Estimated by a model fitted to DFT

compound & symmetry & case & theory & migration barrier [eV] \\
\hline
tetragonal ZrO$_2$ & P4$_2$/nmc & interstitial K ($\mathrm{K_{i}}$) diffusion, tetragonal, 1+ charge state & estimated r2SCAN meta-GGA & 1.49 \\
hexagonal SiC & P6$_3$mc & Si-vacancy-assisted migration of Si-site Cr, 4H, 2+ charge state & estimated r2SCAN meta-GGA & 5.6 \\
ZnTe & - & Zn-vacancy-assisted migration of Zn-site Sc, 1- charge state & surrogate HSE06 hybrid DFT & 1.4 \\